A fitted model's guesses for materials that may not exist (not simulated directly).

[ML-r²SCAN+rVV10] non-crystalline Ge30In8Te31Se31 (remark: a learned potential made the glass): mass density (ρ) = 5.12 g/cm³
[ML-r²SCAN+rVV10] non-crystalline Sb37Ge14Te49 (remark: a learned potential made the glass): mass density (ρ) = 5.81 g/cm³
[ML-r²SCAN+rVV10] YAlO3(001)–Pt(001) interface (remark: this method failed a lab check): work of separation = 1.66 J/m2
[ML-r2SCAN meta-GGA] Sr2MnCrN4 (Pmmn): effective mass of holes = 1.80 m0
[ML-r2SCAN meta-GGA] Ag2CuPSe4 (I-4): predicted band-gap energy = 0.60 eV
[ML-r²SCAN with HSE06 band edges] LaPb3/diamond(110) interface (remark: this method failed a lab check): E_c − E_F at the interface = 4.07 eV
[ML-r²SCAN with HSE06's shift] non-crystalline 39.9K2O-60.1GeO2 (mol%) (remark: a learned potential made the glass; this method failed a lab check): predicted Tauc gap = 4.10 eV
[ML-r²SCAN+rVV10 with HSE06 band edges] monolayer MoSSe (S side down) on TiS2 (remark: this method failed a lab check): E_c − E_F at the interface = 1.40 eV
[ML-r2SCAN meta-GGA] amorphous W45Y20Zr23Nb12 (remark: a learned potential made the glass; the modulus is about 15% above a fully relaxed glass's): elastic modulus (E) = 85 GPa
[ML-r2SCAN meta-GGA] fcc Pd, dilute Si impurity: E_sol relative to the pure solute element = -1.83 eV
[ML-r²SCAN+rVV10] Gd3NbO7(100) grown on MgAl2O4(110) (remark: this method failed a lab check): work of separation = 2.11 J/m2
[ML-r²SCAN+rVV10] AlAs(110) grown on LaRhO3(100), coincidence cell 2 (remark: this method failed a lab check): work of separation = 2.44 J/m2
[ML-r2SCAN meta-GGA] non-crystalline 58CaO-42TeO2 (mol%) (remark: a learned potential made the glass): static dielectric constant = 14.1
[ML-HSE06 hybrid DFT] ZrTiS4 (zirconium titanium sulfide) (P4/nmm): predicted band-gap energy = 0.40 eV
[ML-r2SCAN meta-GGA] β-W, dilute Rh impurity: E_sol relative to the pure solute element = -0.01 eV
[ML-HSE06 hybrid DFT] (10-12) IO6RbTi surface (P6_322), from the bulk band edges: ionization energy = 8.28 eV